A machine-learned model estimated all of the following values to approximate the stated functional; they are not calculations or measurements. Some random noise has been added.

Modelling the Rh(111)/PdCoO2(01-12) (delafossite type) interface after the addition of 7.3 chlorine atoms per square nanometre (remark: this method has passed no lab check, and failed one on pairs that react) with ML-estimated r²SCAN+rVV10, one finds that the interfacial work of separation is 0.6 J/m^2.
Going by ML-estimated r²SCAN+rVV10, the work of adhesion (energy per area to part the interface into relaxed surfaces, leaving the impurity where the energy is lower) for Al(111) deposited over 1.7 fluorine atoms per square nanometre on B-terminated TaB2(0001) (aluminium diboride type) (remark: this method has passed no lab check, and failed one on pairs that react) should be 1.9 J/m^2.
If you need the separation energy per unit area (after relaxation, impurity kept on the side that minimizes the energy) for Sr-terminated SrHfO3(101) (orthorhombic perovskite type) covered first with 1.1e15 atoms/cm² of zirconium and then with Ce(111) (remark: not checked against measurements), ML-estimated r²SCAN gives 1.9 J/m^2.
Modelling the Ba(110)/TiC(110) (rock salt type) stack with 1 ML of hydrogen between the layers (remark: not checked against measurements) with ML-estimated r²SCAN, one finds that the relaxed work of separation (impurity left on the energetically preferred surface) is 1.9 J/m^2.
In ML-estimated r²SCAN+rVV10, the work of separation after relaxation associated with NiAl(110) on Sc2O3(110) (bixbyite type) with hydrogen at 13.2 atoms per nm² between them (remark: this method failed a lab check: a work of adhesion's change between two substrates) is 0.8 J/m^2.
With the ML-estimated r²SCAN functional, the interfacial work of separation for Pb(001) on NiSi(111) (MnP type) with 4.4 atoms/nm² of hydrogen trapped beneath the film (remark: not checked against measurements) works out to about 0.7 J/m^2.
If you need the separation energy per unit area (after relaxation, impurity kept on the side that minimizes the energy) for the RuAl(110)/MoB(112) (α-MoB type) interface after the addition of an amount of carbon equivalent to 1/2 ML (remark: this method has passed no lab check, and failed one on pairs that react), ML-estimated r²SCAN+rVV10 gives about 4.3 J/m^2.
The ML-estimated r²SCAN+rVV10 result for the interfacial work of separation of a layer of In(101) on a substrate of VB(111) (CrB type) with 4.6 atoms/nm² of titanium sandwiched between them (remark: this method has passed no lab check, and failed one on pairs that react) is about 2.6 J/m^2.
In the case of the In(101)/Ta-terminated TaN(0001) (tungsten carbide structure) boundary decorated with an amount of sulfur equivalent to 1.00 ML (remark: this method has passed no lab check, and failed one on pairs that react), the work of separation (relaxed separated slabs minus the joined interface, per unit area, with the impurity on its preferred side) from ML-estimated r²SCAN+rVV10 is about 0.3 J/m^2.
The entry for Pt(111) bonded to RuO2(110) (rutile type) with 5.1 atoms of hydrogen per square nanometre in between (remark: this method has passed no lab check, and failed one on pairs that react) records the ML-estimated r²SCAN+rVV10 relaxed film-substrate work of separation as 1.23 J/m^2.
Estimated relaxed separation work for Ir(111) on B-terminated VB2(0001) (aluminium diboride type) with an amount of oxygen equivalent to 0.67 ML where the two meet (remark: this method has passed no lab check, and failed one on pairs that react) (ML-estimated r²SCAN+rVV10): 0.7 J/m^2.
For NbC(001) (rock salt type) covered first with nitrogen at a coverage of 1.25 ML and then with Sn(100) (remark: not checked against measurements), we find the ML-estimated r²SCAN work of separation (relaxed, with the impurity staying on whichever surface gives the lower energy) to be 0.01 J/m^2.
Evaluating the work of separation (relaxed separated slabs minus the joined interface, per unit area, with the impurity on its preferred side) for Co(0001) on WSi2(001) (molybdenum disilicide type) with zirconium at a coverage of 0.33 ML trapped beneath the film (remark: this method has passed no lab check, and failed one on pairs that react) with ML-estimated r²SCAN+rVV10 gives 2.9 J/m^2.
Within the ML-estimated r²SCAN+rVV10 approximation, the relaxed separation energy per unit area for the Pd(111)/PdCoO2(01-12) (delafossite type) stack with 4.8e14 oxygen atoms per square centimetre between the layers (remark: this method has passed no lab check, and failed one on pairs that react) takes the value 1.7 J/m^2.
With the ML-estimated r²SCAN+rVV10 functional, the work of separation for Ni2Si(210) (Co2Si type) covered first with aluminum impurities at 1.0e15 cm⁻² and then with In(101) (remark: this method has passed no lab check, and failed one on pairs that react) works out to 1.51 J/m^2.
